Machine-learning estimates, not calculations

We ran surrogate r2SCAN meta-GGA on carbon-vacancy-assisted migration of carbon-site sulfur in SiC (space group P6_3mc) (4H, charge state +2) and found that its migration barrier is 4.56 eV.
When the complex formed by an interstitial fluorine atom and an interstitial vanadium atom in monoclinic ZrO2 is calculated with ML-HSE06 hybrid DFT, the association energy (F_i⁻ + vanadium_i³⁺ → (F_i–vanadium_i)²⁺, isolated defects minus complex) is 1.02 eV.
We ran ML-predicted HSE06 hybrid DFT on the complex formed by chlorine at a substitutional site and silicon at a substitutional site (Cl_C–Si_C) in diamond (C) (remark: shallow levels aren't counted) and found that its double donor level (2+/+) above E_v is 2.08 eV.
We ran ML-HSE06 hybrid DFT on As on O's site next to Ga on Sn's site in rutile SnO2 (space group P42/mnm) and found that its association energy (As_O³⁺ + Ga_Sn⁻ → (As_O–Ga_Sn)²⁺, isolated defects minus complex) is 2.62 eV.
We ran ML-estimated HSE06 hybrid DFT on the complex formed by a beryllium dopant on a gallium site and a cadmium dopant on a gallium site (Be_Ga–Cd_Ga) in monoclinic Ga2O3 and found that its association energy (neutral pair from neutral constituents, isolated defects minus complex) is 0.73 eV.
When the complex formed by a gallium dopant on an oxygen site and an interstitial lithium atom (Ga_O–Li_i) in wurtzite BeO (space group P6_3mc) is calculated with estimated HSE06 hybrid DFT, the association energy (Ga_O⁻ + Li_i⁺ → (Ga_O–Li_i)⁰, isolated defects minus complex) is 1.58 eV.
We ran estimated HSE06 hybrid DFT on the complex formed by a carbon dopant on a nitrogen site and an interstitial cobalt atom (C_N–Co_i) in hexagonal BN and found that its association energy (C_N⁰ + Co_i²⁺ → (C_N–Co_i)²⁺, isolated defects minus complex) is 1.29 eV.
When As on N's site next to Ti on Al's site in wurtzite AlN (space group P63mc) is calculated with ML-predicted HSE06 hybrid DFT (remark: shallow levels aren't counted), the triple donor level (3+/2+) below E_c is 5.38 eV.
We ran surrogate HSE06 hybrid DFT on the complex formed by a fluorine dopant on an oxygen site and a rhenium dopant on an aluminum site (F_O–Re_Al) in corundum (Al2O3) and found that its association energy (F_O⁻ + Re_Al²⁻ → (F_O–Re_Al)³⁻, isolated defects minus complex) is 2.21 eV.
When the complex formed by a barium dopant on a hafnium site and an interstitial nitrogen atom (Ba_Hf–N_i) in monoclinic HfO2 (space group P2_1/c) is calculated with surrogate HSE06 hybrid DFT, the association energy (Ba_Hf²⁻ + N_i³⁻ → (Ba_Hf–N_i)⁵⁻, isolated defects minus complex) is -0.73 eV.
We ran estimated HSE06 hybrid DFT on the complex formed by a sulfur dopant on an oxygen site and a tin dopant on a gallium site (S_O–Sn_Ga) in InGaZnO4 (space group P2/m) (compositionally ordered alloy) (remark: shallow levels aren't counted) and found that its transition level (3+/+) below E_c is 2.38 eV.
When the complex formed by zinc at a substitutional site and an interstitial vanadium atom in diamond cubic Si (space group Fd-3m) is calculated with surrogate HSE06 hybrid DFT, the association energy (neutral pair from neutral constituents, isolated defects minus complex) is 2.62 eV.
We ran surrogate HSE06 hybrid DFT on Ag on Mg's site next to Ti on Mg's site in MgO (space group Fm-3m) and found that its association energy (Ag_Mg⁰ + Ti_Mg²⁺ → (Ag_Mg–Ti_Mg)²⁺, isolated defects minus complex) is 0.17 eV.
We ran ML-predicted r2SCAN meta-GGA on interstitial fluorine diffusion in TiO2 (space group I4_1/amd) (anatase, charge state -1) and found that its migration barrier is 0.61 eV.
When Pt migration by the interstitial mechanism in GaSb (space group F-43m) (zinc-blende, charge 0) is calculated with surrogate r2SCAN meta-GGA, the migration barrier is 0.51 eV.
We ran estimated HSE06 hybrid DFT on Y on Hf's site next to interstitial K in HfSiO4 (space group I41/amd) (remark: shallow levels aren't counted) and found that its transition level (0/2−) above E_v is 6.53 eV.
When the complex formed by a beryllium dopant on a tungsten site and a silicon dopant on a sulfur site (Be_W–Si_S) in 2H-WS2 is calculated with ML-predicted HSE06 hybrid DFT, the association energy (E_F at the CBM, isolated defects minus complex) is -0.84 eV.
When the complex formed by a carbon dopant on an indium site and a germanium dopant on an indium site (C_In–Ge_In) in CuAu-I ordered InGaAs2 (space group P-4m2) (compositionally ordered alloy) is calculated with estimated HSE06 hybrid DFT, the association energy (neutral pair from neutral constituents, isolated defects minus complex) is -0.19 eV.
When the complex formed by an indium dopant on a lanthanum site and a tin dopant on a lanthanum site (In_La–Sn_La) in A-type La2O3 is calculated with ML-predicted HSE06 hybrid DFT, the association energy (In_La²⁻ + Sn_La⁻ → (In_La–Sn_La)³⁻, isolated defects minus complex) is 0.11 eV.
We ran ML-estimated HSE06 hybrid DFT on interstitial chlorine diffusion in InP (space group F-43m) (zinc-blende, charge state +3) and found that its migration barrier is 1.61 eV.
When the complex formed by a copper dopant on a germanium site and an interstitial hydrogen atom (Cu_Ge–H_i) in tetragonal GeO2 is calculated with estimated HSE06 hybrid DFT (remark: shallow levels aren't counted), the double acceptor level (−/2−) above E_v is 1.91 eV.
We ran ML-HSE06 hybrid DFT on the complex formed by an arsenic dopant on a nitrogen site and a phosphorus dopant on a silicon site (As_N–P_Si) in beta-Si3N4 (remark: shallow levels aren't counted) and found that its double donor level (2+/+) above E_v is 0.2 eV.
We ran ML-HSE06 hybrid DFT on F on P's site next to Se on P's site in zinc-blende GaP (space group F-43m) and found that its association energy (F_P²⁺ + Se_P⁺ → (F_P–Se_P)³⁺, isolated defects minus complex) is -0.5 eV.
We ran surrogate HSE06 hybrid DFT on the complex formed by a calcium dopant on an indium site and a titanium dopant on an indium site (Ca_In–Ti_In) in c-In2O3 and found that its association energy (Fermi level at the host's own trapped hole's level, isolated defects minus complex) is 0.09 eV.